Estimates for ideal, clean interfaces

I41/amd WB(001) on R-3m B(01-12) | surrogate r2SCAN+rVV10 (remark: this method failed a lab check: work of separation) | work of separation: 3.27 J/m²
film of tetragonal TiAlN2(001) [rock salt (100)] on monoclinic Ga2O3(100) | surrogate r2SCAN+rVV10 (remark: this method failed a lab check: work of separation) | work of separation: 3.36 J/m²